ML estimates for possibly hypothetical materials (not first-principles results)

Task: estimate the ML-DFT-r2SCAN result for ZrAuAl in Imma.
Answer: bulk elastic modulus 143 GPa